Compound & Symmetry & Functional & Remark & Result \\
\hline
non-crystalline GeAsTe (atomic ratio Ge:As:Te = 13:23:64) & - & an ML model of a learned potential & - & density 5.31 g/cm³ \\
CaCo on amorphous HfSiO4 & - & ML-DFT (r2SCAN) & a learned potential made the glass & unrelaxed work of separation 2.16 J/m² \\
monolayer Bi2Te3 on Ru(10-10) & - & ML-r2SCAN+rVV10 & - & unrelaxed work of separation 3.34 J/m² \\
Mo$_2$CrTe$_2$Se$_4$(01$\bar{1}$2) & P3m1, no. 156 & an ML model of the study of adsorption in HSE06+D4 (starting from r2SCAN's structures) & - & adsorption energy of H by HSE06+D4 -0.64 eV \\
ordered Hg$_{0.5}$Zn$_{0.5}$Te & Aea2, no. 41 & ML-r2SCAN+rVV10 & without LO-TO splitting & highest zone-center phonon frequency 175 cm⁻¹ \\
AlP0.0625Sb0.9375/In0.5Ga0.5Sb on InP0.8125Sb0.1875(001) & - & ML-HSE06 + spin-orbit coupling & this method failed a lab check & hole barrier from the first layer into the second -0.67 eV \\
Ga$_4$Zr$_3$Si$_2$ & P$\bar{6}$2m, no. 189 & ML-DFT (PBEsol) & - & resistivity at 300 K 53 μΩ cm \\
Al$_8$Sr$_3$F$_{26}$ & C222, no. 21 & ML-DFT (r2SCAN) & - & electronic permittivity 2.23 \\